Output of a DFT surrogate for real and hypothetical materials (not calculations):

ML-r²SCAN predicts that YIn2B18PW5 (P-1) has a shear elastic modulus of 129 GPa. ML-r²SCAN gives Y4RhIn12 (Im-3m) an ωp of 3.51 eV.